About these data: all values are estimated by a machine-learned model of the named method and are neither calculated nor measured. Some random noise has been added.

Checked the estimated DFT-HSE06 binding energy (positive if they attract) (between neutral defects) for the complex formed by Ca substituting for Ge and the Pt interstitial (Ca_{Ge}–Ptᵢ) in α-quartz GeO₂ (No. 152) and got 6.6 eV.
The pair binding energy (neutral pair from neutral constituents, positive if bound) for a substitutional As impurity at the Zn site next to an interstitial vanadium atom in InGaZnO4 (P2/m, no. 10, an ordered alloy), according to estimated DFT-HSE06, is about 1.95 eV.
For the complex binding energy for neutral defects (positive if bound) for interstitial Mn next to interstitial S in wurtzite AlN (P63mc), the estimated DFT-HSE06 value is 3.03 eV.
This section concerns a Na–Ta defect pair (Na<sub>i</sub>–Ta<sub>i</sub>) in antiferrodistortive strontium titanium oxide, whose association energy (positive if bound) for neutral pair from neutral constituents in estimated DFT-HSE06 is 0.4 eV.
The binding energy of the complex for neutral pair from neutral constituents (energy released on pairing) obtained with estimated DFT-HSE06 for the Nb_i–O_i complex in fluorite CeO2 is 2.49 eV.
If estimated DFT-HSE06 is used for a substitutional hydrogen impurity at the nitrogen site neighboring a substitutional sodium impurity at the gallium site in wurtzite GaN (P6₃mc, #186), the resulting binding energy for neutral defects (> 0 is attractive) is 2.9 eV.
For Sb on Se's site next to Sb on Zn's site in zinc-blende ZnSe (F-43m), estimated DFT-HSE06 gives the binding energy (positive if they attract) (between neutral defects) as 3.14 eV.
If you need the binding energy (positive if they attract) (between neutral defects) for a silver–iron defect pair (Ag_Zr–Feᵢ) in baddeleyite (zirconium(IV) oxide), estimated DFT-HSE06 gives about 5.39 eV.
Based on estimated DFT-HSE06, the binding energy of the complex for neutral defects (positive if bound) for $\mathrm{Ni_{i}}$-$\mathrm{Zr_{i}}$ in o-hafnium dioxide (Pca2$_{1}$, #29) is estimated at 0.0 eV.
The estimated DFT-HSE06 value of the pairing energy for neutral defects (energy released on pairing) for the Sb_Zn-Coᵢ complex in cubic ZnTe is 1.8 eV.
In this work, the E_bind for neutral defects (energy released on pairing) for a vacancy–hafnium defect pair (V_W–Hfᵢ) in 2H-tungsten diselenide at the estimated DFT-HSE06 level is 5.5 eV.
For the binding energy Eb for neutral defects (energy released on pairing) for the Fe–Cr complex (Fe(i)–Cr(i)) in zinc telluride (ZnTe), the estimated DFT-HSE06 value is 2.9 eV.
Checked the estimated DFT-HSE06 binding energy (neutral pair from neutral constituents, energy cost of separating the pair) for the Pt_i–Fe_i pair in baddeleyite (ZrO2) and got 0.6 eV.
Estimated DFT-HSE06 binding energy (positive if they attract) (between neutral defects) for interstitial O next to interstitial vanadium in BN (F-43m): about 4.4 eV.
For a pair made of lithium in an interstitial position and carbon in an interstitial position in fluorite calcium fluoride, we find the estimated DFT-HSE06 binding energy of the complex (neutral defects, positive if bound) to be 4.1 eV.
With exchange and correlation described by estimated DFT-HSE06, the pair binding energy (positive means attraction) for neutral defects for Sb on O's site next to interstitial W in Cu2O (Pn-3m) is 1.7 eV.
For reference, the estimated DFT-HSE06 pair stabilization energy (energy saved by combining two neutral defects into a neutral complex) for Sn on the Mo sublattice next to the Cu-on-Mo substitution in 1L MoSe$_{2}$ is about 0.9 eV.
Property: association energy (> 0 is attractive) for neutral defects; system: a C-on-O substitution neighboring a Re-on-Sr substitution in tetragonal O3SrTi (I4/mcm); estimated DFT-HSE06 value: about 4.8 eV.
